Machine-learning estimates, not calculations

Calculations on As on Si's site next to interstitial Cr in β-Si3N4 with estimated HSE06 (remark: shallow levels aren't counted) yield a transition level above valence band (-2/-3) of 5.27 eV.
With estimated HSE06, we obtain for substitutional nickel on the gallium sublattice beside magnesium on the gallium site in beta-Ga2O3 [C2/m] (remark: shallow levels aren't counted) a E(-1/-2) − E_VBM of 1.97 eV.
Calculations on interstitial C next to interstitial Cu in alpha-Al2O3 [R-3c] with ML-HSE06 (remark: shallow levels aren't counted) yield a -1/-3 level relative to the VBM of 7.83 eV.
With ML-predicted HSE06, we obtain for one Ni atom in place of a host B atom in the first coordination shell of the Ag_B substitutional defect in h-BN (remark: shallow levels aren't counted) a transition level above valence band (0/-1) of 1.92 eV.
With surrogate HSE06, we obtain for a vacant Hf site next to an extra, interstitial O atom in HfZrO4 [Pc] (an ordered alloy) (remark: shallow levels aren't counted) a thermodynamic 0/-1 level above the valence band of 1.83 eV.
Calculations on In on Hf's site next to Mo on Hf's site in monoclinic HfO2 with ML-estimated HSE06 (remark: shallow levels aren't counted) yield a transition level above valence band (-1/-2) of 4.79 eV.
With ML-predicted HSE06, we obtain for Fe substituting for Al immediately neighbouring S substituting for N in wurtzite AlN (remark: shallow levels aren't counted) a +1/0 charge-state transition energy above the VBM of 2.45 eV.
With estimated HSE06, we obtain for a single Se atom replacing O in the first coordination shell of the N-on-O substitution in rutile GeO2 [P42/mnm] (remark: shallow levels aren't counted) a transition level above valence band (+4/+3) of 0.22 eV.
Calculations on the F_O-S_O complex in bixbyite In2O3 with ML-estimated HSE06 (remark: shallow levels aren't counted) yield an energy of the +5/+3 transition above the valence band top of 0.53 eV.
Calculations on the nearest-neighbour pair of Sn on the Si sublattice and the F-on-C substitution in 4H-SiC with estimated HSE06 (remark: shallow levels aren't counted) yield a +1/0 ionization level above the VBM of 2.7 eV.
With surrogate HSE06, we obtain for substitutional selenium on the silicon sublattice paired with a cobalt atom at an interstitial site in diamond cubic Si [Fd-3m] (remark: shallow levels aren't counted) a ε(+2/+1) above the valence band maximum of 0.12 eV.
Calculations on the S_Ge-Li_i complex in diamond-cubic Ge [Fd-3m] with ML-estimated HSE06 (remark: shallow levels aren't counted) yield a transition level above valence band (+1/-1) of 0.73 eV.
Calculations on C substituting for O beside a C atom occupying an O site in hexagonal La2O3 with ML-HSE06 (remark: shallow levels aren't counted) yield a +4/+2 thermodynamic level (from VBM) of 2.42 eV.
With estimated HSE06, we obtain for C in place of one Sn atom paired with N in place of one O atom in rutile SnO2 (remark: shallow levels aren't counted) an energy of the +5/+4 transition above the valence band top of 0.59 eV.
With ML-estimated HSE06, we obtain for a complex of a Cu interstitial and interstitial N in wurtzite BeO [P63mc] (remark: shallow levels aren't counted) a E(+4/+3) − E_VBM of 0.23 eV.
Calculations on a complex of interstitial Fe and one N atom in place of a host Ge atom at nearest-neighbour separation in zinc-blende SiGe (an ordered alloy) with estimated HSE06 (remark: shallow levels aren't counted) yield a 0/-1 level relative to the VBM of 0.87 eV.